Estimated by a model fitted to DFT

compound, functional, remark, work of separation [J/m2]
P63/mmc MnAs(10-10) on P4/nmm PrOI(001), surrogate r2SCAN+rVV10, this method failed a lab check: work of separation, 0.21
rhombohedral PdCoO2(01-12) on a rhombohedral CuAlO2(01-12) substrate, surrogate r2SCAN+rVV10, this method failed a lab check: work of separation, 2.82
tetragonal FePt(001) on a L12 Ni3Si(100) substrate, surrogate r2SCAN+rVV10, -, 4.6
Fd-3m Bi2Ru2O7(111) on Pmn21 Cu3AsS4(010), surrogate r2SCAN+rVV10, this method failed a lab check: work of separation, 1.1
hexagonal TiB2(0001) on a 4H SiC(0001)A substrate, surrogate r2SCAN+rVV10, this method failed a lab check: work of separation, 5.65
P4/mbm Hf3Si2(100) on Pnnm CaBr2(100), surrogate r2SCAN+rVV10, this method failed a lab check: work of separation, 0.96
anosovite-type Ta3N5(001) on a tetragonal RbAgO(101) substrate, surrogate r2SCAN+rVV10, -, 1.18
Fm-3m BaF2(111) on C2221 Y3TaO7(110), surrogate r2SCAN+rVV10, -, 1.04